Values estimated by a neural network for materials that may not exist.

[ML-r²SCAN] glassy Sc2O3-SiO2-MgO (molar ratio 57.5:31.5:11) (remark: a learned potential made the glass): formation energy E_f = -3.42 eV/atom